{"compound": "CuPtZr2", "space_group": "P2_1/m", "method": "ML-DFT (r2SCAN)", "real relative permittivity (n² − k²) at 633 nm": -2.6}
{"compound": "CaH4Sr", "space_group": "Pnma", "method": "ML-DFT (r2SCAN)", "ρ_calc [g/cm3]": 2.65}